These calculated values have been blurred a little, so none is exact

{"compound": "Ga2O3", "space_group": "C2/m", "system": "interstitially diffusing Ag carrying total charge +1, β-phase", "method": "approximate HSE06", "rate-limiting migration barrier (along [0 1 0]) [eV]": 0.48}